# A fitted model's guesses for materials that may not exist (not first-principles results)

## amorphous W77Ge12Al11 oxide
ML-r²SCAN+rVV10 results
remark: a learned potential made the glass
formation energy E_f: -2.2 eV/atom